Estimates from a network trained on simulations (not first-principles results).

ML-r2SCAN+rVV10 with HSE06 band edges gives the orthorhombic perovskite-type LaGaO₃(100)–Fe(110) interface a Φ_Bn of 1.72 eV.

ML-r2SCAN with hybrid band edges predicts that Ge₀.₇Ta₀.₃O₂.₁₅ on top of GaN (remark: a learned potential made the glass; this method failed a lab check) has a conduction band offset (Ge₀.₇Ta₀.₃O₂.₁₅ relative to GaN) of 1.40 eV.

ML-r2SCAN+rVV10 predicts that Rb₂RuO₂Se₂ (space group Cc, #9) has a formation energy from the elements of -1.20 eV atom⁻¹.

ML-r2SCAN+rVV10 with HSE06 band edges gives the Sr-terminated orthorhombic perovskite-type SrHfO₃(101)–Li(110) interface a Φ_Bn of 1.54 eV.

ML-HSE gives Sn₅Ge₅Se₆O₄ (space group P1̄, #2) an estimated electronic band gap of 1.23 eV.

ML-r²SCAN predicts that NaBiPC₂O₆F₅ (space group P3m1, #156) has a m_e* of 2.36 m_e.

ML-HSE06+D3 predicts that AgBr (space group P3̄m1, #164) has an estimated electronic band gap of 2.30 eV.

ML-r²SCAN predicts that Rb₂KNpO₄ (space group C2/m, #12) has a shear modulus of 23.6 GPa.

ML-r2SCAN+rVV10 with HSE06 band edges gives v_{S} in YHgInS₄ (space group Imma, #74) (remark: further charges may be stable) a (-/0) thermodynamic transition level above the valence band edge of 1.57 eV.

ML-r²SCAN gives Na₂LaAl₅Ni₅ (space group P1, #1) an orientation-averaged linear expansion coefficient α(300 K) of 14.4 ppm/K.

ML-r2SCAN with HSE06 band edges predicts that Cd on Al's site in Mg3Al14O24 (space group Cm) (remark: further charges may be stable) has a (-/0) thermodynamic transition level above the valence band edge of 1.62 eV.

ML-r²SCAN predicts that Ti₈Ni₆IrRh (space group Cmcm, #63) has a compression modulus of 182 GPa.

ML-r²SCAN gives Fe3Ni on amorphous Al2O3 (remark: a learned potential made the glass) an unrelaxed work of separation of 1.82 J/m2.

ML-r²SCAN predicts that amorphous Cu47Ta38Zr15 (remark: a learned potential made the glass) has a formation energy relative to the pure elements of 0.12 eV atom⁻¹.

ML-r2SCAN+rVV10 with HSE06 band edges gives v_{In} in LiInGeSe₄ (space group I4̄, #82) (growth conditions giving the lowest defect formation energy) (remark: further charges may be stable) a formation energy with the Fermi level at midgap of 2.03 eV.

ML-GW (G₀W₀@HSE06) predicts that HfI₂ (space group P6₃/mmc, #194) has an estimated electronic band gap of 0.95 eV.